* NaLuF4 (#125): ML-r2SCAN static dielectric constant 8.1
* GaO (#160): ML-r2SCAN shear modulus 37.5 GPa
* Mg2VN3 (#36), Mn_V defect: ML-r2SCAN with HSE06 band edges (remark: further charges may be stable) transition level above valence band (+1/0) 1.24 eV
* Mg2CdZn2Te5 (#119), Al_Zn defect, in the growth that favours it most: ML-r2SCAN+rVV10 with HSE06 band edges (remark: further charges may be stable) formation energy with Fermi level in mid gap 0.04 eV
* MnB2SeS3 (#1): ML-r2SCAN and HSE06 electronic permittivity 6.00
* Co(AsO4)F (110) (#15), from the bulk band edges: ML-HSE06 ionization potential 9.67 eV
* CoVO(PO4) (#15): ML-r2SCAN+U (remark: without LO-TO splitting) highest zone-center phonon 1077 cm-1
* YOF(0001)–NiAl(110) interface: ML-r2SCAN+rVV10 with HSE06 band edges electron barrier 2.77 eV
* CsRb(SH)2 (I4mm): ML-r2SCAN and r2SCAN+rVV10 static dielectric constant 6.42
* h-YInO3, Ti_Y defect: ML-HSE06 (remark: further charges may be stable) transition level above valence band (+1/0) 3.05 eV
* LiGaSnO4 (Pnma): ML-r2SCAN estimated band gap 3.05 eV
* MgF2 (Fm-3m), (331) surface, from the bulk band edges: ML-HSE06 ionization potential 10.23 eV
* KCa7Bi3Te3 (#146), neutral V_Te defect, Te-rich: ML-r2SCAN+rVV10 formation energy 4.56 eV
* CsRbK2Sb2O5 (100) (#8), from the bulk band edges: ML-HSE06 ionization potential 4.22 eV
* Si(110) contacted by Nb3In: ML-r2SCAN with HSE06 band edges (remark: this method failed a lab check) electron barrier 0.34 eV
* bilayer InTeI: ML-r2SCAN+rVV10 (remark: this method failed a lab check) work of separation 0.197 J/m²
* amorphous Ge35La22S43: ML-r2SCAN+rVV10 (remark: a learned potential made the glass) density 4.80 g/cm³
* Zn2TiO4 (#62): ML-r2SCAN, quasi-harmonic to first order mean linear thermal expansion at 300 K by r2SCAN 2.4 10⁻⁶/K
* KIn(SH)4 (100) (#82): ML-r2SCAN+rVV10 surface energy 0.30 J/m2
* Pnma YScO3(110) on Pm-3m YPt3(111): ML-r2SCAN+rVV10 (remark: this method failed a lab check) work of separation 2.00 J/m²
* WRh5Pt2 (#139): ML-PBEsol shear modulus 153 GPa
* Sr2CuAl7 (100) (#99): an ML model of the study of adsorption in HSE06 (starting from r2SCAN's structures) adsorption energy of F by HSE06 -2.27 eV
* GdHfTaO6 (Pna21): ML-r2SCAN (remark: without LO-TO splitting) highest zone-center phonon 836 cm-1
* Sc4GaC2S (0001) (#187): ML-r2SCAN work function 4.78 eV